ZnGa5Sc4 in P4/m by ML-DFT (r2SCAN) -> bulk modulus 86 GPa